Predictions of a model fitted to DFT for real and hypothetical materials

| Compound | Space group | System | Functional | Remark | Transition level above valence band (0/-1) [eV] |
|---|---|---|---|---|---|
| monoclinic BiGaIr2S6 | P21/m | N at the S position (N(S)) | ML-DFT-HSE06 | further charges may be stable | 0.07 |
| CuInSiS<sub>4</sub> | I-4 | Al atom occupying a Si lattice site | ML-r2SCAN with HSE06 band edges | further charges may be stable | 0.62 |
| BaSi(AsO<sub>4</sub>)<sub>2</sub> | Cc | N atom occupying an O lattice site | ML-DFT-HSE06 | further charges may be stable | 2.58 |
| GaSb | F-43m | In on Ga's site | ML-DFT-HSE06 | further charges may be stable | 1.13 |
| lanthanum(III) oxide | Ia-3 | Mg atom occupying a La lattice site | ML-DFT-HSE06 | further charges may be stable | 0.95 |
| barium tritelluride | P-42<sub>1</sub>m | N atom occupying a Te lattice site | ML-r2SCAN+rVV10 with HSE06 band edges | further charges may be stable | 0.63 |
| zinc gallate | Imma | Li atom occupying a Zn lattice site | ML-DD-RSH-CAM | further charges may be stable | 1.64 |
| chalcopyrite Ga<sub>2</sub>SbAs | - | C atom occupying a Sb lattice site | ML-DFT-HSE06 | further charges may be stable | 0.02 |
| K<sub>2</sub>GeSe<sub>3</sub> | P-1 | Zn atom occupying a Ge lattice site | ML-DD-RSH-CAM | further charges may be stable | 1.90 |
| YMg2Al3C2N8 | P1 | interstitial N | ML-r2SCAN with HSE06 band edges | further charges may be stable | 1.90 |
| sinoite (disilicon dinitride oxide) | - | Al atom occupying a Si lattice site | ML-DFT-r2SCAN | further charges may be stable | 1.16 |
| Be<sub>2</sub>Ge<sub>2</sub>AsP<sub>3</sub> | C2 | B atom occupying an As lattice site | ML-r2SCAN with HSE06 band edges | further charges may be stable | 0.25 |
| scandium tellurate | P321 | antisite Sc on the Te sublattice | ML-DFT-HSE06 | further charges may be stable | 1.26 |
| SrClF | P4/nmm | Li on Sr's site | ML-DD-RSH-CAM | further charges may be stable | 2.60 |
| indium aluminum antimonide InAl<sub>2</sub>Sb<sub>3</sub> | Cc | Sn atom occupying an In lattice site | ML-r2SCAN+rVV10 with HSE06 band edges | further charges may be stable | 1.40 |
| BaSn(PO4)2 | C2/m | Al on Sn's site | ML-r2SCAN with HSE06 band edges | further charges may be stable | 1.71 |
| barium palladium sulfide BaPd<sub>2</sub>S<sub>4</sub> | P2<sub>1</sub>/m | N atom occupying a S lattice site | ML-DFT-HSE06 | further charges may be stable | 1.71 |
| fergusonite terbium tantalate | - | W atom occupying a Ta lattice site | ML-r2SCAN with HSE06 band edges | further charges may be stable; 4f levels left out | 4.59 |
| Mg3TaO5 | Pmma | Np on Mg's site | ML-DFT-HSE06 | further charges may be stable | 1.91 |
| MgGa<sub>2</sub>SiN<sub>4</sub> | I-42m | Si vacancy | ML-r2SCAN with HSE06 band edges | further charges may be stable | 2.59 |
| Sr2MgN2 | Amm2 | interstitial N | ML-r2SCAN with HSE06 band edges | further charges may be stable | 1.43 |
| calcium phosphide Ca<sub>3</sub>P<sub>4</sub> | Fdd2 | O atom occupying a P lattice site | ML-r2SCAN+rVV10 with HSE06 band edges | further charges may be stable | 0.74 |
| monoclinic Rb2Ca2US6 | C2/m | vacant Ca site (Va(Ca)) | ML-DFT-HSE06 | further charges may be stable | 0.95 |
| trigonal LiRhMo3O8 | P3m1 | N at the O position (N(O)) | ML-DFT-HSE06 | further charges may be stable | 0.83 |
| RbGe3As3 | Pnma | Se on As's site | ML-DFT-HSE06 | further charges may be stable | 1.06 |
| calcium zirconium oxide | Pnma | Ce atom occupying a Zr lattice site | ML-r2SCAN with HSE06 band edges | further charges may be stable | 4.14 |
| SnSe | Pnma | Fe on Sn's site | ML-r2SCAN+rVV10 with HSE06 band edges | further charges may be stable | 0.88 |
| lanthanum bismuth oxide La<sub>4</sub>Bi<sub>2</sub>O<sub>9</sub> | P1 | antisite La on the Bi sublattice | ML-r2SCAN with HSE06 band edges | further charges may be stable | 3.21 |
| Mg3SeS2 | Immm | N on Se's site | ML-DFT-HSE06 | further charges may be stable | 0.43 |
| barium titanium oxide | R3m | Ag atom occupying a Ti lattice site | ML-r2SCAN with HSE06 band edges | further charges may be stable | 1.28 |
| BaSr2GaO4Cl | I4/mcm | N on O's site | ML-r2SCAN with HSE06 band edges | further charges may be stable | 2.62 |
| palladium disulfide | P2<sub>1</sub>/c | Br atom occupying a S lattice site | ML-DFT-HSE06 | further charges may be stable | 1.06 |